Neural-network predictions (not calculations).

At the ML-r²SCAN level, Si and Zr on each other's sites in SrZrSi3O9 (P-6c2) (charge: 0) shows a formation energy of a pair of neighbouring anti-site defects of 2.87 eV. At the ML-r²SCAN level, Cl and Ru on each other's sites in RuOCl2 (Immm) (charge: 0) shows a formation energy of a pair of neighbouring anti-site defects of 4.82 eV.